Approximate values from a learned model for real and hypothetical materials.

formula, symmetry, functional, remark, d ln μ/d ln V of the magnetic moment μ
Fr5Mn2Bi3Cl15, C2/c, ML-r2SCAN+U+rVV10, -, 0.01
Ca2ZnFeO6 (calcium zinc iron oxide), Fm-3m, ML-r2SCAN+U, -, 0.39
intermetallic TbMn4Sc8, I4/mmm, ML-r²SCAN, 4f moments left out, 0.85
intermetallic YCo2Al, R-3m, ML-r²SCAN, -, 1.08